{"compound": "Mo2Mg9Al3", "space_group": "P-3m1", "method": "ML-DFT (r2SCAN)", "smallest intraband plasma frequency [eV]": 3.0}
{"compound": "tetragonal KClF4", "space_group": "No. 140", "system": "at a temperature of 300 K", "method": "ML-DFT (r2SCAN)", "κ_lat (c axis) [W/(m·K)]": 1.4}
{"compound": "monoclinic NaU(CO3)2", "space_group": "No. 15", "method": "ML-DFT (r2SCAN)", "spacing of the two lowest conduction bands in the spin channel of the CBM [eV]": 0.0}
{"compound": "orthorhombic Zn6Ga2Co10Ag3Sn", "space_group": "No. 63", "method": "ML-DFT (r2SCAN)", "magnetic moment [μ_B/atom]": 0.35}